# A fitted model's guesses for materials that may not exist (not simulated directly)

When the (11-1) monoclinic C12H9BrO surface in Cc (from the bulk band edges) is calculated with ML-HSE06, the ionization energy is 6.0 eV. We ran ML-HSE06 on the (100) tetragonal gallium aluminum sulfide Ga2AlS4 surface in I4_1md (from the bulk band edges) and found that its ionization energy is 6.7 eV. When the (100) surface of K2SnF6 in P21/c (from the bulk band edges) is calculated with ML-HSE06, the ionization energy is 9.3 eV. When the (331) cubic Sr2YAsO6 surface in Fm-3m (from the bulk band edges) is calculated with ML-r2SCAN+U, the ionization energy is 5.4 eV. When the (-111) triclinic Ca4Sc2Si6Cl4O17 surface in P1 (from the bulk band edges) is calculated with ML-r2SCAN, the ionization energy is 7.5 eV. We ran ML-r2SCAN on the (001) surface of La3AsN2 in Pmmn (from the bulk band edges) and found that its ionization energy is 2.6 eV. We ran ML-r2SCAN+U on the (0001) hexagonal scandium titanium tin oxide Sc2TiSnO6 surface in P6_3/mcm (from the bulk band edges) and found that its ionization energy is 5.1 eV. When the (101) tetragonal lead zirconium oxide PbZr3O8 surface in I-42m (from the bulk band edges) is calculated with ML-HSE06, the ionization energy is 7.6 eV. We ran ML-HSE06 on the (011) surface of orthorhombic gallium arsenate (GaAsO4) in Cmcm (from the bulk band edges) and found that its ionization energy is 9.5 eV. We ran ML-r2SCAN on the (001) surface of monoclinic barium zinc orthosilicate (BaZnSiO4) in Cm (from the bulk band edges) and found that its ionization energy is 5.5 eV. We ran ML-r2SCAN on the (001) monoclinic C3H11IN2 surface in P2_1/c (from the bulk band edges) and found that its ionization energy is 5.9 eV. When the (011) orthorhombic cesium samarium mercury telluride CsSmHgTe3 surface in Cmcm (from the bulk band edges) is calculated with ML-r2SCAN+rVV10 (remark: 4f levels left out), the ionization energy is 4.9 eV.